Estimated by a model fitted to DFT

- CoAl(110) on KBr(110) (rock salt structure): estimated r2SCAN+rVV10 (remark: this method failed a lab check: a work of adhesion's change between two substrates) interface separation energy 0.37 J/m2
- orthorhombic GeAsSe(001) with a tetragonal TiGa3(112) overlayer: estimated r2SCAN+rVV10 (remark: this method failed a lab check: work of separation) work of separation per unit area 0.82 J/m2
- R-3 Mo3Te4(10-11) on P6/mmm CoSn(20-21): estimated r2SCAN+rVV10 work of separation per unit area 1.08 J/m2
- P63/mmc Zn(0001) on P42/mnm MgSb2O6(100): estimated r2SCAN+rVV10 (remark: this method failed a lab check: work of separation) work of separation per unit area 1.29 J/m2
- I4/mmm WSi2(110) on I4/mmm La2O2Te(103): estimated r2SCAN+rVV10 (remark: this method failed a lab check: work of separation) work of separation per unit area 1.4 J/m2
- β′-TaRu(101) with a cubic YH2(110) overlayer: estimated r2SCAN+rVV10 work of separation per unit area 2.31 J/m2
- orthorhombic YCuS2(100) with a tetragonal WB(001) overlayer: estimated r2SCAN+rVV10 (remark: this method failed a lab check: work of separation) work of separation per unit area 1.23 J/m2
- orthorhombic Sb2S3(101) with a tetragonal ZrS(001) overlayer: estimated r2SCAN+rVV10 (remark: this method failed a lab check: work of separation) work of separation per unit area 0.55 J/m2
- tetragonal K2HgO2(001) with an orthorhombic Nb2C(100) overlayer: estimated r2SCAN+rVV10 (remark: this method failed a lab check: work of separation) work of separation per unit area 2.61 J/m2
- Re(0001)/NaCl(110): estimated r2SCAN+rVV10 (remark: this method failed a lab check: a work of adhesion's change between two substrates) interface separation energy 0.54 J/m2
- cubic GaAs(111)B with a hexagonal CdS(0001)A overlayer: estimated r2SCAN+rVV10 work of separation per unit area 1.48 J/m2
- cubic Xe(111) with a hexagonal LaCu2(10-11) overlayer: estimated r2SCAN+rVV10 (remark: this method failed a lab check: work of separation) work of separation per unit area 0.22 J/m2